Surrogate-model predictions

According to surrogate r2SCAN+rVV10, hexagonal Mg(10-11) on trigonal HfTe2(0001) has a separation work of 0.6 J m-2.